ML-r2SCAN+rVV10 predicts that the 1L HfS$_2$/TaC (100) interface has an unrelaxed W$_{sep}$ of 1.04 J/m^2.
ML-r2SCAN+rVV10 gives the 1L ZrS$_3$/Pt (111) interface an unrelaxed W$_{sep}$ of 1.41 J/m^2.
ML-r2SCAN+rVV10 predicts that the 1L PdSe$_2$/TaC (100) interface has an unrelaxed W$_{sep}$ of 1.49 J/m^2.
ML-r2SCAN+rVV10 predicts that the 1L SnS$_2$/Re (10-10) interface has an unrelaxed W$_{sep}$ of 7.59 J/m^2.
ML-r2SCAN+rVV10 predicts that monolayer BiOI on Ta(100) has an unrelaxed W$_{sep}$ of 1.09 J/m^2.
ML-r2SCAN+rVV10 predicts that the 1L WSe$_2$/Ni (111) interface has an unrelaxed W$_{sep}$ of 1.07 J/m^2.
ML-r2SCAN+rVV10 predicts that the 1L α-In$_2$Se$_3$ (octahedral In down)/CoSi$_2$ (111) interface has an unrelaxed W$_{sep}$ of 1.21 J/m^2.
ML-r2SCAN+rVV10 gives the 1L ZrS$_2$/ZrC (100) interface an unrelaxed W$_{sep}$ of 0.90 J/m^2.